Estimates for ideal, clean interfaces

| Crystal | Method | Remark | Interfacial work of separation [J/m²] |
|---|---|---|---|
| cubic HfW2(110) on cubic ScB12(100) | ML-r2SCAN+rVV10 | - | 5.7 |
| P63/mmc MoSe2(0001) on P-3m1 CaCd2As2(0001) | ML-r2SCAN+rVV10 | - | 0.4 |
| hexagonal AuSn(10-10) on trigonal Er2O2Se(0001) | ML-r2SCAN+rVV10 | this method failed a lab check: work of separation | 0.6 |
| tetragonal Pt3Ge(112) on tetragonal Cu2ZnSnSe4(100) | ML-r2SCAN+rVV10 | this method failed a lab check: work of separation | 1.7 |
| Pm-3m MgAg(110) on P-1 Nb2Se9(001) | ML-r2SCAN+rVV10 | this method failed a lab check: work of separation | 1.1 |
| hexagonal Zr(0001) on rhombohedral Al2O3(0001) | ML-r2SCAN+rVV10 | this method failed a lab check: work of separation | 1.8 |
| Pmmn Cu3Al(001) on Fm-3m ThN(100) | ML-r2SCAN+rVV10 | - | 2.3 |
| cubic ScPt3(111) on α-Al(100) | ML-r2SCAN+rVV10 | - | 3.9 |
| orthorhombic perovskite SrRuO3(010) on cubic CeO2(110) | ML-r2SCAN+rVV10 | this method failed a lab check: work of separation | 1.7 |
| tetragonal CuAl2(110) on rock-salt PaAs(100) | ML-r2SCAN+rVV10 | - | 1.8 |
| stannite Cu2CdSnTe4(001) on tetragonal GeO2(100) | ML-r2SCAN+rVV10 | - | 0.4 |
| hexagonal Be(10-10) on B1 NaI(100) | ML-r2SCAN+rVV10 | this method failed a lab check: work of separation | 0.4 |
| Zn(0001) on top of NaCl(110) (rock salt type) | ML-r2SCAN+rVV10 | this method failed a lab check: a work of adhesion's change between two substrates | 0.4 |
| rhombohedral CaUO4(01-12) on trigonal Ho2O2Se(0001) | ML-r2SCAN+rVV10 | - | 1.6 |
| rhombohedral Y2C(0001) on B2 HoRh(111) | ML-r2SCAN+rVV10 | - | 2.6 |
| Pnma NiGe(001) on P63mc BeO(10-10) | ML-r2SCAN+rVV10 | this method failed a lab check: work of separation | 0.6 |
| tetragonal ZnGeAs2(101) on orthorhombic BaZnF4(010) | ML-r2SCAN+rVV10 | - | 0.4 |
| antiperovskite Ti3InN(110) on orthorhombic Sr3GeO(100) | ML-r2SCAN+rVV10 | this method failed a lab check: work of separation | 1.8 |
| L12 ThRh3(110) on tetragonal NbAs(001) | ML-r2SCAN+rVV10 | - | 4.9 |
| Pm-3m TmTl(110) on P63/mmc K3P(10-10) | ML-r2SCAN+rVV10 | this method failed a lab check: work of separation | 0.7 |
| orthorhombic ScGe(001) on β′-NbRu(110) | ML-r2SCAN+rVV10 | - | 3.2 |
| Fm-3m Pt(111) on I4/mmm SnF4(001) | ML-r2SCAN+rVV10 | this method failed a lab check: work of separation | 0.4 |
| cubic RuAl(110) on cubic LiBr(100) | ML-r2SCAN+rVV10 | this method failed a lab check: work of separation | 0.5 |
| hexagonal Mo2GaC(10-10) on cubic AlP(110) | ML-r2SCAN+rVV10 | this method failed a lab check: work of separation | 1.1 |
| CuZn(110) on top of V2C(111) (ζ-Fe2N type) | ML-r2SCAN+rVV10 | this method has passed no lab check, and failed one on pairs that react | 3.1 |
| tetragonal Mo5Si3(100) on rock-salt CdO(100) | ML-r2SCAN+rVV10 | this method failed a lab check: work of separation | 2.1 |
| hexagonal Co(10-11) on trigonal MgBr2(0001) | ML-r2SCAN+rVV10 | this method failed a lab check: work of separation | 0.2 |
| tetragonal LaOF(101) on cubic ZnSe(111)A | ML-r2SCAN+rVV10 | - | 0.8 |
| chalcopyrite ZnSnSb2(110) on cubic AlSb(110) | ML-r2SCAN+rVV10 | - | 1.4 |
| hexagonal TiB2(0001) on α-Ga(100) | ML-r2SCAN+rVV10 | - | 3.9 |
| P63/mmc Ti2AlC(0001) on R-3c NdAlO3(0001) | ML-r2SCAN+rVV10 | this method failed a lab check: work of separation | 2.4 |
| P-3m1 La2O3(0001) on I-42d AgAlSe2(110) | ML-r2SCAN+rVV10 | - | 0.8 |